Machine-learning estimates for materials that may not exist

Zr35.5Ba3.1O36.2N25.2 glass by ML-r2SCAN+rVV10 (remark: a learned potential made the glass) → Young's modulus 132 GPa
InAlTe3 in Cc, (010) surface by ML-r2SCAN → ionization potential 5.27 eV
ZnO(0001) covered by Nb3In by ML-r2SCAN with HSE06 band edges (remark: this method failed a lab check) → Schottky barrier height for electrons -0.55 eV
SnS2 (tin(IV) sulfide) in P42/nmc, S-site vacancy by ML-r2SCAN+rVV10 with HSE06 band edges (remark: further charges may be stable) → (0/-) acceptor level above the valence band 1.67 eV
Rb2TiTe3O12 in R-3m, (01-12) surface by an ML model of the study of adsorption in HSE06+D4 (starting from r2SCAN's structures) → E_ads(O) from HSE06+D4 2.83 eV
C20H8Br2O2 in P21/c, N incorporated on the O sublattice, optimal growth conditions for forming the defect by ML-r2SCAN with HSE06 band edges (remark: further charges may be stable) → formation energy with the Fermi level at midgap 1.42 eV
Ca2Cd2Te3Se in C2, (51-2) surface by ML-r2SCAN+rVV10 → ionization potential 5.63 eV
Ag6Mo2O9 in R-3m by ML-r2SCAN+U → predicted band gap E_g 1.35 eV
NiTiZnO6 in P42nm by ML-r2SCAN+U (remark: without LO-TO splitting) → highest-frequency Γ mode without LO–TO splitting 828 cm⁻¹
PdSb2(110)/BaZnO2(0001) stack, coincidence cell 2 by ML-r2SCAN+rVV10 with HSE06 band edges (remark: this method failed a lab check) → Schottky barrier height for electrons 1.63 eV
rutile cobalt difluoride, (111) surface, from the bulk band edges by ML-r2SCAN → ionization potential 6.88 eV
GaSb/In0.25Al0.625Ga0.125As interface, pseudomorphic on In0.1875Al0.8125P(001) by ML-HSE06 + spin-orbit coupling (remark: this method failed a lab check) → ΔE_c (second layer relative to the first layer) 0.07 eV
Cs2TlMn3Cl9 in R-3m by ML-r2SCAN+U+rVV10 → electron band mass 4.2 m₀
RhSi3B4C3 in P-421m, (101) surface by ML-r2SCAN → surface energy per unit area 1.93 J/m2
CaCd(PO4)F2 in P21/c, at 300 K by ML-r2SCAN+U → lattice thermal conductivity κ_pure of isotopically pure material 1.29 W m⁻¹ K⁻¹
HfRh on InGaP2(110) by ML-r2SCAN with HSE06 band edges (remark: this method failed a lab check) → Schottky barrier height for electrons 0.74 eV
ZnCuNi4Ge4Pd2 in R3m by ML-r2SCAN → compression modulus 155 GPa
β-(Al0.75Ga0.25)2O3/β-AlGaO3 interface, pseudomorphic on β-Ga2O3(−201) by an ML model of a dielectric-dependent hybrid + spin-orbit coupling (remark: this method failed a lab check) → ΔE_v (first layer relative to the second layer) -0.18 eV
InGa2Ge3 in P6/mmm, (20-21) surface by ML-r2SCAN → work function φ 4.33 eV
Li2CdMg3Ga2S8 in P1, N incorporated on the S sublattice, optimal growth conditions for forming the defect by ML-r2SCAN with HSE06 band edges (remark: further charges may be stable) → formation energy with the Fermi level at midgap 2.28 eV
Al-Y-Si-O glass (cation ratio Al:Y:Si = 68:18:14) by ML-r2SCAN+rVV10 (remark: a learned potential made the glass) → formation energy per atom (E_form) -3.31 eV per atom
CeZr2Te2N4 in Pa-3 by ML-HSE06 → predicted band gap E_g 0.50 eV
a-SiO2/a-HfO2 interface with Tc–Ti oxide interlayer (cation ratio 75:25) by ML-r2SCAN (remark: a learned potential made the glass; this method failed a lab check; the HfO2 is largely crystalline) → threshold-voltage change (ΔV_TH) -0.175 V
BaHf0.75Ge0.25O3/Sr0.5Pb0.5ZrO3 interface, pseudomorphic on Ba0.5Pb0.5Hf0.75Ge0.25O3(001) by an ML model of a dielectric-dependent hybrid + spin-orbit coupling (remark: this method failed a lab check) → ΔE_c (second layer relative to the first layer) -0.48 eV
magnesium in tantalum at 600 K by ML-r2SCAN → ΔG_seg at grain boundaries -0.64 eV
Ti(0001) deposited on LiGaO2(010) by ML-r2SCAN+rVV10 (remark: this method failed a lab check) → W_sep 3.23 J/m2
LaVO4 (lanthanum vanadate) in I41/amd, vanadium-site vacancy by ML-r2SCAN with HSE06 band edges (remark: further charges may be stable) → (+/0) donor level above the valence band 2.45 eV
Ba2RuO4 in I4/mmm, (001) surface by ML-r2SCAN → work function φ 1.72 eV
Ir (iridium) in Fm-3m, magnesium dissolved at low concentration by ML-r2SCAN → ΔH_sol (elemental solute reference) -0.77 eV
MgCrF5 in C2/c, (011) surface, from the bulk band edges by ML-HSE06 → ionization potential 9.65 eV
Pb(NH3)2Cl2 in C2/m by ML-r2SCAN+rVV10 → predicted band gap E_g 3.76 eV
monolayer GeS on Ca2N by ML-r2SCAN+rVV10 → unrelaxed work of separation W_sep 2.28 J/m2